Values estimated by a neural network for known or invented materials (not simulated directly):

crystal & functional & remark & formation energy E$_{f}$ [eV/atom] \\
\hline
a-In$_{2}$O$_{3}$–MgO–HfO$_{2}$ (43.9 mol% In$_{2}$O$_{3}$, 40.3 mol% MgO, 15.8 mol% HfO$_{2}$) & ML-r²SCAN+rVV10 & a learned potential made the glass & -2.3 \\
a-Nb$_{2}$O$_{5}$–TiO$_{2}$–GeO$_{2}$ (32.5 mol% Nb$_{2}$O$_{5}$, 34.4 mol% TiO$_{2}$, 33.1 mol% GeO$_{2}$) & ML-r²SCAN+rVV10 & a learned potential made the glass & -2.7 \\
a-TiO$_{2}$–Al$_{2}$O$_{3}$–SiO$_{2}$–HfO$_{2}$ (52.8 mol% TiO$_{2}$, 12.4 mol% Al$_{2}$O$_{3}$, 20.2 mol% SiO$_{2}$, 14.6 mol% HfO$_{2}$) & ML-r²SCAN+rVV10 & a learned potential made the glass & -3.3 \\
a-Ta$_{2}$O$_{5}$–ZrO$_{2}$–Nb$_{2}$O$_{5}$–GeO$_{2}$ (21.5 mol% Ta$_{2}$O$_{5}$, 43.1 mol% ZrO$_{2}$, 17.4 mol% Nb$_{2}$O$_{5}$, 18.1 mol% GeO$_{2}$) & ML-r²SCAN+rVV10 & a learned potential made the glass & -3.0 \\
a-Ta$_{2}$O$_{5}$–SiO$_{2}$–TiO$_{2}$ (44.9 mol% Ta$_{2}$O$_{5}$, 39.1 mol% SiO$_{2}$, 15.9 mol% TiO$_{2}$) & ML-r²SCAN+rVV10 & a learned potential made the glass & -3.0 \\
a-HfO$_{2}$–Y$_{2}$O$_{3}$–Al$_{2}$O$_{3}$ (80.2 mol% HfO$_{2}$, 12 mol% Y$_{2}$O$_{3}$, 7.8 mol% Al$_{2}$O$_{3}$) & ML-r²SCAN+rVV10 & a learned potential made the glass & -3.7 \\
amorphous Sb28Ge16Se56 & ML-r²SCAN+rVV10 & a learned potential made the glass & -0.2 \\
amorphous W86Y14 oxynitride with 32% N & ML-r²SCAN+rVV10 & a learned potential made the glass & -1.9 \\
amorphous La54Ta28Ti18 oxide & ML-r²SCAN+rVV10 & a learned potential made the glass & -3.5 \\
amorphous Fe$_{68}$P$_{26}$Cr$_{6}$ alloy & ML-DFT (r2SCAN) & a learned potential made the glass & -0.1 \\
a-Se$_{46}$Te$_{33}$Sb$_{21}$ & ML-r²SCAN+rVV10 & a learned potential made the glass & 0.0 \\
a-TeO$_{2}$–ZrO$_{2}$–SiO$_{2}$–Ta$_{2}$O$_{5}$ (51 mol% TeO$_{2}$, 27.1 mol% ZrO$_{2}$, 17.7 mol% SiO$_{2}$, 4.2 mol% Ta$_{2}$O$_{5}$) & ML-r²SCAN+rVV10 & a learned potential made the glass & -2.2 \\
amorphous Ge31Se52Te17 & ML-r²SCAN+rVV10 & a learned potential made the glass & -0.1 \\
amorphous B26Te63S11 & ML-r²SCAN+rVV10 & a learned potential made the glass & 0.0 \\
a-S$_{78}$Sb$_{16}$Nb$_{6}$ & ML-r²SCAN+rVV10 & a learned potential made the glass & -0.1 \\
amorphous Co37Fe31B32 & ML-DFT (r2SCAN) & a learned potential made the glass & 0.0 \\
a-SnO$_{2}$-BaO (molar ratio 81:19) & ML-r²SCAN+rVV10 & a learned potential made the glass & -1.9 \\
a-Nb$_{2}$O$_{5}$–Ta$_{2}$O$_{5}$–HfO$_{2}$ (53.1 mol% Nb$_{2}$O$_{5}$, 23.9 mol% Ta$_{2}$O$_{5}$, 23 mol% HfO$_{2}$) & ML-r²SCAN+rVV10 & a learned potential made the glass & -3.0 \\
a-AlO$_{0.17}$N$_{0.89}$ & ML-r²SCAN+rVV10 & a learned potential made the glass & -1.6 \\
a-ZrO$_{2}$–Y$_{2}$O$_{3}$–HfO$_{2}$–TiO$_{2}$ (54.8 mol% ZrO$_{2}$, 19 mol% Y$_{2}$O$_{3}$, 14.3 mol% HfO$_{2}$, 11.9 mol% TiO$_{2}$) & ML-r²SCAN+rVV10 & a learned potential made the glass & -3.7 \\
a-SiO$_{2}$-ZrO$_{2}$-TiO$_{2}$ (molar ratio 54:41:5) & ML-r²SCAN+rVV10 & a learned potential made the glass & -3.2 \\
amorphous Ga58Mg24Sn18 oxide & ML-r²SCAN+rVV10 & a learned potential made the glass & -2.1 \\
amorphous Si59Mo41 oxynitride with 34% N & ML-r²SCAN+rVV10 & a learned potential made the glass & -2.1 \\
a-Sc$_{2}$O$_{3}$-Lu$_{2}$O$_{3}$ (molar ratio 56:44) & ML-r²SCAN+rVV10 & a learned potential made the glass & -3.8 \\